{"formula": "glassy Ta–Hf–O–N (25.9 at.% Ta, 8.6 at.% Hf, 32.8 at.% O and 32.8 at.% N)", "xc": "ML-r²SCAN", "remark": "a learned potential made the glass", "static relative permittivity": 25.6}
{"formula": "interface of BiScO3 with CaxPb1−xSnO3 (x = 0.5) (substrate: Ba0.5Ca0.5TiO3(001))", "xc": "an ML model of a dielectric-dependent hybrid+SOC", "remark": "this method failed a lab check", "valence band discontinuity ΔE_v (positive if higher in BiScO3) [eV]": 0.15}